Estimates, from a fitted model

Recall: the ML-estimated thermal conductivity k of LiRhSe2 (lithium rhodium selenide) (Pna21, #33) is 2.9 W m⁻¹ K⁻¹. Recall: the ML-estimated electron effective mass m_e* of CsEu3I7 is 1.00 m₀. Recall: the ML-estimated thermal conductivity k of BaZrSe3 (barium zirconium selenide) is 1.2 W m⁻¹ K⁻¹. Recall: the ML-estimated characteristic Debye temperature of Ti3Al0.1Ga0.9 (P63/mmc) is 430 K. Recall: the ML-estimated shear modulus of TaCoNi is 100 GPa. Recall: the ML-estimated Vickers hardness of the Ca-Ag-Cu-Mg compound Ca4Ag0.6636Cu0.2844Mg is 1.11 GPa. Recall: the ML-estimated smallest direct gap of Br2ClCoK is 3.06 eV. Recall: the ML-estimated band gap of Cu2TbS3 (copper terbium sulfide) is 1.60 eV.